ML-r2SCAN predicts that RbIn₃Ta₃MoO₁₂ (space group R-3m, rhombohedral) has an E_f of -2.4 eV/atom.
ML-r2SCAN gives La₂Y₃Sc₈S₃O₂ (space group C2/m, monoclinic) an E_f of -1.4 eV/atom.
ML-r²SCAN+rVV10 predicts that RbY₆Tl₄Sb₄I₁₈ (space group I2₁3, cubic) has an E_f of -1.2 eV/atom.
ML-r2SCAN gives Y₆RhTe₂ (space group Pnma, orthorhombic) an E_f of -1.0 eV/atom.